Estimates only: a machine-learned model predicted what each named method would give, and no value below is a calculation or measurement. Some random noise has been added.

Evaluating the pair binding energy for La substituting for Ge in the first coordination shell of a substitutional Cd atom in Ge (remark: all defects neutral) with ML-estimated HSE06 gives about 1.7 eV.
Going by ML-estimated HSE06, the pairing energy (isolated neutral defects minus neutral pair, positive if bound) for a pair of adjacent defects in silicon comprising Ni at an interstitial site and the Al interstitial should be about 1.0 eV.
For a layer of TiN(001) on a substrate of C-ended W2C(110) (ζ-Fe2N structure) with a sheet density of 5.0e14 N atoms per cm² sandwiched between them (remark: this method has passed no lab check, and failed one on pairs that react), the ML-estimated r2SCAN+rVV10 relaxed work of adhesion is 1.6 J/m².
As for Sb substituting for Si at the amorphous Dy0.6Hf0.4O1.7/SiGe3(001) interface (remark: an idealized interface; a learned potential made the glass), the best-site segregation energy with ML-estimated r2SCAN comes out at -0.8 eV.
As for Sb substituting for Te and Bi substituting for Cd side by side in zinc-blende CdTe (remark: all defects neutral), the pair binding energy with ML-estimated HSE06 comes out at 1.6 eV.
